ML-DFT-HSE06 predicts that Ca7H12I2 [Pnnm] has an estimated bandgap of 4.2 eV.
ML-DFT-HSE06 gives Ba₃EuRa₂Se₉ [P6₃/mmc] an estimated bandgap of 0.0 eV.
ML-DFT-HSE06 predicts that Mg₄Hg₂S₃Br₃Cl₆ [P2₁/m] has an estimated bandgap of 1.9 eV.
ML-DFT-HSE06 predicts that NaFrThBr₆ [P-31c] has an estimated bandgap of 5.6 eV.
ML-DFT-HSE06 predicts that LaAgO2 [R-3m] has an estimated bandgap of 4.0 eV.
ML-HSE06 with spin-orbit coupling predicts that NbV₁₅Si₈O₅₆ [R3] has an estimated bandgap of 3.7 eV.
ML-DFT-HSE06 gives C2H4N6O [Pnn2] an estimated bandgap of 5.0 eV.
ML-DFT-HSE06 gives Ba₃MnSb₂O₆ [P-3m1] an estimated bandgap of 0.0 eV.
ML-DD-RSH-CAM with spin-orbit coupling predicts that Cd4Ta3SbO14 [Fmm2] has an estimated bandgap of 4.6 eV.
ML-DFT-HSE06 gives TlNiInCl6 [P312] an estimated bandgap of 3.8 eV.
ML-GW (G₀W₀@r²SCAN) predicts that Mn₃Al₄Ge₅Sb₁₀ [P-3m1] has an estimated bandgap of 0.6 eV.
ML-DFT-HSE06 gives LuGa₃O₆ [R3m] an estimated bandgap of 4.1 eV.